Estimated by a model fitted to DFT

Within ML-predicted hybrid DFT (HSE06), interstitial N adjacent to interstitial Mn in monoclinic HfO2 (P21/c, monoclinic) is found to have a binding energy (positive if they attract) (Mn_i(+4) + N_i(+2) → Mn_i–N_i(+6)) of -1.36 eV.

Substitutional Mo adjacent to substitutional Cl in Si-I was studied in estimated hybrid DFT (HSE06) (remark: shallow levels aren't counted), where its transition level above valence band (+2/+1) equals 0.48 eV.

C-site F adjacent to C-site B in 4H-SiC was studied in estimated hybrid DFT (HSE06), where its binding energy (positive if they attract) (Fermi level at the valence band's top) equals 0.9 eV.

Within ML-hybrid DFT (HSE06), Fe on Al's site next to Ga on Al's site in alpha-Al2O3 (R-3c) is found to have a binding energy (positive if they attract) (Fe_Al(+1) + Ga_Al(0) → Fe_Al–Ga_Al(+1)) of 0.05 eV.